Machine-learning estimates, not calculations

{"formula": "polar orthorhombic HfO2", "case": "La_Hf-Lu_Hf pair", "xc": "ML-estimated HSE06", "remark": "shallow levels aren't counted", "distance of the +2/+1 level below the conduction band [eV]": 5.66}